Properties predicted by machine learning for possibly hypothetical materials (not calculations).

Calculations on C on P's site in SrMgCdP2 (Cm) with ML-r2SCAN with HSE06 band edges (remark: further charges may be stable) yield a transition level above valence band (0/-1) of 0.3 eV.

Calculations on tetragonal GaGeS₄ (110) (I-42m, No. 121) with ML-r2SCAN+rVV10 yield a surface energy of 0.2 J/m2.

Calculations on tetragonal Ge₂MoO₅ (I4/m, No. 87) with ML-r2SCAN yield a bulk modulus of 57 GPa.

With ML-r2SCAN+rVV10, we obtain for amorphous B72Nb25Zr3 oxide (remark: a learned potential made the glass) a formation energy of -2.6 eV/atom.

With ML-r2SCAN, we obtain for ZrAg on BeTe(001) an interface energy of 0.0 J/m².

With ML-r2SCAN+rVV10 with HSE06 band edges, we obtain for rhodium (111) on Zr-terminated calcium zirconate (010) an electron barrier of 2.7 eV.

Calculations on monoclinic Na₂CuAsS₄ (010) (Pc, No. 7) with ML-r2SCAN+rVV10 yield a surface energy of 0.3 J/m2.

Calculations on YMg (110) [Pm-3m] on top of SiGe (110) [F-43m] with ML-r2SCAN+rVV10 with HSE06 band edges (remark: this method failed a lab check) yield an electron barrier of 0.6 eV.

Calculations on a-SnZrSe (atomic ratio Sn:Zr:Se = 27:16:57) with ML-r2SCAN with HSE06's shift (remark: a learned potential made the glass; this method failed a lab check) yield an estimated Tauc gap of 1.3 eV.

With ML-r2SCAN, we obtain for monoclinic Sc₄Te₅O (C2/m, No. 12) (remark: without LO-TO splitting) a highest zone-center phonon frequency of 408 cm-1.

Calculations on orthorhombic NaPbBr₂Cl (Cmcm, No. 63) with ML-r2SCAN+rVV10 yield a mean electron effective mass of 0.7 m_e.

Calculations on a dilute S solute in cubic Ir (Fm-3m, No. 225) with ML-r2SCAN yield a heat of solution from its element of 2.8 eV.

With ML-HSE06, we obtain for triclinic CuWO₄ (101) (P-1, No. 2) (from the bulk band edges) an ionization energy of 8.5 eV.

Calculations on a-Si–Al–La–Y–O (11.3 at.% Si, 10.6 at.% Al, 10.2 at.% La, 5.7 at.% Y and 62.3 at.% O) with ML-r2SCAN+rVV10 (remark: a learned potential made the glass) yield a formation energy of -3.4 eV/atom.

Calculations on CaLaTiN3 (C2/c) with ML-HSE06 yield an estimated band gap of 2.3 eV.

With ML-r2SCAN+rVV10, we obtain for rhombohedral Sc₃In₃Te₄I₄ (01-12) (R3m, No. 160) a surface energy of 0.3 J/m2.

Calculations on AlSb/In0.0625Al0.9375Sb on InP(001) with ML-HSE06 + SOC (remark: this method failed a lab check) yield a hole barrier from the first layer into the second of -0.1 eV.

Calculations on neutral V_O in triclinic Nb₂W₂O₁₁ (P-1, No. 2) (O-rich) with ML-r2SCAN yield a formation energy of 3.8 eV.

Calculations on barium diffusing interstitially in cubic Ba₂LuFeO₆ (Fm-3m, No. 225) (ion charge: 3, path: the easiest) with ML-r2SCAN+U on a learned potential's paths yield a migration barrier of 0.6 eV.

Calculations on triclinic La₃CoCu (P-1, No. 2) with ML-HSE06 yield an estimated band gap of 0.0 eV.

Calculations on ML tungsten disulfide in contact with molybdenum (111) with ML-r2SCAN+rVV10 yield a unrelaxed work of separation of 1.6 J/m².

With ML-r2SCAN, we obtain for monoclinic TaNiAu (C2/m, No. 12) a bulk modulus of 212 GPa.

With ML-r2SCAN+U, we obtain for trigonal Y₂AlWO₇ (P-3m1, No. 164) (remark: without LO-TO splitting) a highest zone-center phonon frequency of 837 cm-1.

With ML-r2SCAN+rVV10 with HSE06 band edges, we obtain for iron (110) on polar orthorhombic hafnia-structured hafnium oxide (110) an electron barrier of 2.4 eV.